Machine-learning estimates, not calculations

Formula & Method & Work of separation [J/m²] \\
\hline
monoclinic V2O5(001) covered by orthorhombic Al2TiO5(010) & surrogate r2SCAN+rVV10 & 0.2 \\
trigonal SrGeTeO6(11-20) covered by trigonal La2O3(0001) & surrogate r2SCAN+rVV10 & 1.7 \\
Pnma CaTiO3(010) on Pnnm FeP2(101) & surrogate r2SCAN+rVV10 & 1.8 \\
Pm-3m ScPd3(110) on Fm-3m VN(100) & surrogate r2SCAN+rVV10 & 2.4 \\